Rough figures, taken from calculations and perturbed at random.

As for an interfacial Si impurity occupying the Al, Ga or In site in the In0.5Al0.5As-on-In0.5Ga0.5As(001) heterostructure (0.72×10¹⁴ cm⁻²), the segregation energy E_seg from the In0.5Ga0.5As interior with approximate r²SCAN comes out at 0.0 eV.
Our approximate r2SCAN+rVV10 with HSE06 band edges estimate of the valence band step from LiZnN to AlInAs2 for AlInAs2(112) (P-4m2) [zincblende (110)]/LiZnN(110) (F-43m) is -0.06 eV.
Within the approximate r²SCAN approximation, the mean segregation energy ΔE_seg per point defect for a Σ13(134) CSL boundary in Mo with solute O placed interstitially at site no. 1 takes the value -2.2 eV.
Q: What is the approximate HSE06 3D migration energy barrier Em for Ag migration by the interstitial mechanism in CaF2 (Fm-3m, fluorite-type, charge 0, unpaired electrons: 1)? A: 0.77 eV.
The upper limit on E_mig for 3D diffusion obtained with approximate r²SCAN for interstitial Zn diffusion in α-quartz SiO2 (P3221, q=0) is about 0.70 eV.
Note that the approximate r²SCAN 3D migration energy barrier Em for F migration by the vacancy mechanism in Sc2O3 (Ia-3, bixbyite, on O's site, paired with a vacancy of O, charge +1) (remark: At the highest saddle the closed shell isn't the lowest electronic state) is about 2.53 eV.
Note that the approximate r2SCAN+rVV10 with HSE06 band edges valence band step from CaIr2P2 to KLuS2 for KLuS2(0001) (R-3m)/CaIr2P2(0001) (P3221) is 0.08 eV.
Going by approximate HSE06, the ΔEm ([0 0 1] direction) for interstitial Zr diffusion in α-quartz GeO2 (P3121, q=+2) (remark: At the highest saddle the closed shell isn't the lowest electronic state) should be about 2.7 eV.
Next is the amorphous P0.9Tb0.1O2.4–GaN interface (remark: a learned potential made the glass; 4f levels left out), where approximate r2SCAN with hybrid band edges puts the hole tunneling barrier at about 0.62 eV.
In the approximate r²SCAN description of F replacing O complexed with a H interstitial defect in corundum (Al2O3), the ε(+2/0) − Ev is 4.2 eV.
